Rough figures, taken from calculations and perturbed at random

Calculations on the first-neighbour pair formed by Ge at a site normally held by Ga and Ti substituting for Ga in β-Ga2O3 with approximate HSE06 yield a transition level above valence band (+2/+1) of 3.18 eV. Calculations on germanium on the aluminum site paired with a Hf_Al substitution in α-Al2O3 in R-3c with approximate HSE06 yield a binding energy with pair and constituents neutral of 3.21 eV. With approximate HSE06, we obtain for a vacancy of O next to a vacancy of O in MgO in Fm-3m a binding energy (attraction positive) for v_O(0) + v_O(0) → v_O–v_O(0) of -0.3 eV. With approximate HSE06, we obtain for B in place of one C atom next to a missing Si atom in 3C-SiC in F-43m (remark: B_C–v_Si(0) can rearrange into a lower defect; v_Si can rearrange into a lower defect) a pair binding energy for a Fermi level at mid-gap of 1.24 eV. With approximate HSE06, we obtain for substitutional Ti on the Hf site and the O monovacancy on neighbouring sites in hafnon, HfSiO4 a fixed-charge binding energy (q = +1) of 1.27 eV. With approximate HSE06, we obtain for Mg substituting for In and a single In vacancy on neighbouring sites in bixbyite In2O3 in Ia-3 (remark: Mg_In–v_In(+2) can rearrange into a lower defect; the host may rearrange around Mg_In–v_In(+2); v_In(+2) can rearrange into a lower defect; the host may rearrange around v_In(+2)) an association energy for Mg_In(0) + v_In(+2) → Mg_In–v_In(+2) of 1.03 eV. With approximate r2SCAN, we obtain for interstitially diffusing Ta in charge state +5 in TiO2 (anatase) (remark: In r2SCAN a form with the displaced host atom further from the guest, or the host further rearranged, lies up to 0.3 eV below the lowest compact form) a long-range migration barrier (in all three dimensions) of 2.24 eV. Calculations on a nearest-neighbor pair of a N vacancy and the Al vacancy in wurtzite AlN with approximate HSE06 yield a thermodynamic charge transition level (+1/0) from the valence band of 1.75 eV. With approximate HSE06, we obtain for a H interstitial next to an extra, interstitial H atom in quartz-type GeO2 a fixed-charge binding energy (q = +2) of -0.33 eV. Calculations on diffusing F interstitials in charge state -1 in InP (zinc-blende) with approximate r2SCAN yield a migration barrier (in all three dimensions) of 1.18 eV. Calculations on a single Li atom replacing Ga in the first coordination shell of the N monovacancy in wurtzite GaN in P63mc with approximate HSE06 yield an energy lowering upon pairing, Li_Ga(0) + v_N(+1) → Li_Ga–v_N(+1) of 2.53 eV. With approximate HSE06, we obtain for Cl on O's site next to N on O's site in monoclinic ZrO2 in P21/c (remark: the host may rearrange around Cl_O–N_O(+2)) a thermodynamic +3/+2 level above the valence band of 1.57 eV. With approximate HSE06, we obtain for Si on Hf's site next to Si on Hf's site in HfO2 in Pca21 a binding energy of the neutral pair of 1.13 eV.